1. CaIr2Sn2 (space group P4/nmm), neutral Ca vacancy, Ca-rich: ML-DFT (r2SCAN) formation energy 3.49 eV
2. Nb6Co7Ga16 (space group Fm-3m), neutral Ga vacancy, Ga-rich: ML-DFT (r2SCAN) formation energy 0.78 eV
3. cubic Mg3CdTe4 (space group P-43m), neutral missing cadmium atom (VCd), Cd-rich: ML-r2SCAN+rVV10 formation energy 3.52 eV
4. NaCu3TiS4 (space group P-43m), neutral Na vacancy, Na-rich: ML-DFT (r2SCAN) formation energy 2.21 eV
5. Cs2Na3I5 (space group C2/m), neutral I vacancy, I-rich: ML-r2SCAN+rVV10 formation energy 3.59 eV
6. ZnAl2S4 (space group P-3m1), neutral Al vacancy, Al-rich: ML-r2SCAN+rVV10 formation energy 3.95 eV
7. tetragonal LaScO (space group P4/nmm), neutral missing scandium atom (VSc), Sc-rich: ML-r2SCAN+rVV10 formation energy 1.72 eV
8. trigonal Cs2SeS (space group P31m), neutral missing cesium atom (VCs), Cs-rich: ML-r2SCAN+rVV10 formation energy 3.33 eV
9. orthorhombic AlIrSi (space group Pnma), neutral missing aluminum atom (VAl), Al-rich: ML-DFT (r2SCAN) formation energy 1.79 eV
10. BaNi4O8 (space group R-3m), neutral O vacancy, O-rich: ML-r2SCAN+U formation energy 1.14 eV
11. monoclinic barium bismuthate (space group P21/c), neutral missing oxygen atom (VO), O-rich: ML-DFT (r2SCAN) formation energy 1.75 eV
12. orthorhombic Y7Si2Te2 (space group Imm2), neutral missing tellurium atom (VTe), Te-rich: ML-DFT (r2SCAN) formation energy 4.02 eV
13. tetragonal Ca5TeSe4 (space group I-4m2), neutral missing calcium atom (VCa), Ca-rich: ML-r2SCAN+rVV10 formation energy 5.39 eV
14. Nb5Rh4Pd (space group P4/mmm), neutral Rh vacancy, Rh-rich: ML-DFT (r2SCAN) formation energy 2.90 eV
15. monoclinic Ca2InIrO6 (space group P21/c), neutral missing oxygen atom (VO), O-rich: ML-DFT (r2SCAN) formation energy 3.53 eV
16. NbIn3 (space group Pmmn), neutral Nb vacancy, Nb-rich: ML-DFT (r2SCAN) formation energy 0.83 eV